Estimated by a model fitted to DFT

tetragonal TiGa3(112) covered by rhombohedral Ti5Al2C3(0001) by estimated r²SCAN+rVV10 -> work of separation 3.76 J/m²
cubic titanium nitride (100) covered by C15 MgCu2(111) by estimated r²SCAN+rVV10 -> work of separation 1.81 J/m²
tetragonal magnesium hydride (110) covered by tetragonal zinc fluoride (101) by estimated r²SCAN+rVV10 -> work of separation 1.49 J/m²
hexagonal zinc(0001) covered by B2 HoRh(110) by estimated r²SCAN+rVV10 -> work of separation 2.22 J/m²
orthorhombic ruthenium diantimonide (110) covered by fcc copper(110) by estimated r²SCAN+rVV10 (remark: this method failed a lab check: work of separation) -> work of separation 2.28 J/m²
hexagonal LaZn5(10-10) covered by cubic LaRu2(100) by estimated r²SCAN+rVV10 -> work of separation 3.15 J/m²
R-3m KNdS2(10-14) on F-43m GaSb(100) by estimated r²SCAN+rVV10 -> work of separation 0.66 J/m²
AlB2-type ThNi2(0001) covered by L12 ThRh3(100) by estimated r²SCAN+rVV10 -> work of separation 4.6 J/m²
scheelite-type zirconium germanate (001) covered by hexagonal LaZn5(11-21) by estimated r²SCAN+rVV10 (remark: this method failed a lab check: work of separation) -> work of separation 1.46 J/m²
cubic tantalum nitride (100) covered by tetragonal PdHg(111) by estimated r²SCAN+rVV10 -> work of separation 1.94 J/m²
P-31c Ti6O(10-10) on I4/mcm Mo5Ge3(100) by estimated r²SCAN+rVV10 -> work of separation 4.6 J/m²
tetragonal lanthanum copper oxyselenide (100) covered by cubic nickel monoaluminide (110) by estimated r²SCAN+rVV10 (remark: this method failed a lab check: work of separation) -> work of separation 1.55 J/m²
chalcopyrite magnesium germanium phosphide (001) covered by cubic barium stannate (100) by estimated r²SCAN+rVV10 -> work of separation 1.77 J/m²
P63/mmc CrSb(10-10) on Fm-3m Pt(110) by estimated r²SCAN+rVV10 -> work of separation 3.63 J/m²
Fm-3m Xe(110) on P-4m2 InGaSb2(001) [zincblende (100)] by estimated r²SCAN+rVV10 -> work of separation 0.15 J/m²
trigonal Sb2Te(0001) covered by orthorhombic V2B3(010) by estimated r²SCAN+rVV10 -> work of separation 2.23 J/m²
rhombohedral barium hexafluoronickelate(IV) (10-10) covered by cubic iridium(100) by estimated r²SCAN+rVV10 (remark: this method failed a lab check: work of separation) -> work of separation 1.19 J/m²
tetragonal TiGa3(001) covered by fcc copper(111) by estimated r²SCAN+rVV10 -> work of separation 3.07 J/m²
P63/mmc TaS2(0001) on Pnma NiSi(001) by estimated r²SCAN+rVV10 -> work of separation 1.34 J/m²
tetragonal tantalum dioxide (100) covered by hexagonal Nb5N6(0001) by estimated r²SCAN+rVV10 -> work of separation 2.16 J/m²
tetragonal niobium arsenide (001) covered by α-Pt2Si(101) by estimated r²SCAN+rVV10 -> work of separation 3.99 J/m²
tetragonal CoPt(100) covered by hexagonal zirconium(10-11) by estimated r²SCAN+rVV10 -> work of separation 4.99 J/m²
C15 YNi2(100) covered by hexagonal NbAu2(11-20) by estimated r²SCAN+rVV10 -> work of separation 3.6 J/m²
tetragonal barium tritelluride (100) covered by α-Ti3AlC2(0001) by estimated r²SCAN+rVV10 (remark: this method failed a lab check: work of separation) -> work of separation 3.26 J/m²
hexagonal PtSb(10-11) covered by pyrite-type palladium diantimonide (100) by estimated r²SCAN+rVV10 -> work of separation 1.63 J/m²
Fm-3m K2PtCl6(100) on P-31m CdAs2O6(10-10) by estimated r²SCAN+rVV10 -> work of separation 0.32 J/m²
Pt3Sn(111) bonded to vanadium carbide (110) (rock salt structure) by estimated r²SCAN+rVV10 (remark: this method has passed no lab check, and failed one on pairs that react) -> work of separation 3.69 J/m²
cubic LaZn(111) covered by orthorhombic Ag3Sn(100) by estimated r²SCAN+rVV10 -> work of separation 1.84 J/m²
orthorhombic nickel germanide (001) covered by orthorhombic Ru5Si3(010) by estimated r²SCAN+rVV10 -> work of separation 3.06 J/m²
cubic potassium zinc fluoride (100) covered by monoclinic cobalt monogermanide (001) by estimated r²SCAN+rVV10 (remark: this method failed a lab check: work of separation) -> work of separation 1.23 J/m²
orthorhombic FeAl3Si2(001) covered by hexagonal thulium(0001) by estimated r²SCAN+rVV10 -> work of separation 3.29 J/m²
C15 LuIr2(100) covered by L12 ThRh3(100) by estimated r²SCAN+rVV10 -> work of separation 4.46 J/m²